compound & symmetry & theory & remark & highest-frequency Γ mode without LO–TO splitting [cm^-1] \\
\hline
Cr5GaS8 & F-43m & ML-r²SCAN & without LO-TO splitting & 379 \\
Tb3Te2SeBr2Cl & Pmmn & ML-r2SCAN+rVV10 & without LO-TO splitting & 236 \\
Ni2Mg4H6N & Cmcm & ML-r²SCAN & without LO-TO splitting & 2073 \\
CoLaO3 & R-3c & ML-r2SCAN+U & without LO-TO splitting & 676 \\
Na7NbIn2P4Se16O3 & R-3m & ML-r²SCAN & without LO-TO splitting & 877 \\
Li2C5O5·2H2O & C2/c & ML-r2SCAN+rVV10 & without LO-TO splitting & 3467 \\
CaHf2O4 & Imma & ML-r²SCAN & without LO-TO splitting & 641 \\
Mo2NiSe6 & C2/m & ML-r2SCAN+rVV10 & without LO-TO splitting & 338 \\
AlV4Ge3 & P6_3/mmc & ML-r²SCAN & without LO-TO splitting & 384 \\
CrNaF4 & P2_1/c & ML-r2SCAN+U & without LO-TO splitting & 635 \\
RuY2In2H8 & Pbam & ML-r²SCAN & without LO-TO splitting & 1769 \\
Sc3O5 & C2/m & ML-r²SCAN & without LO-TO splitting & 813 \\
Y2Mg3P4 & R-3m & ML-r²SCAN & without LO-TO splitting & 368 \\
CdOHBr & P6_3mc & ML-r2SCAN+rVV10 & without LO-TO splitting & 3772 \\
ZrNd2O5 & Pnma & ML-r²SCAN & without LO-TO splitting & 711 \\
In3Sc3LaK9O15 & P-3m1 & ML-r²SCAN & without LO-TO splitting & 647 \\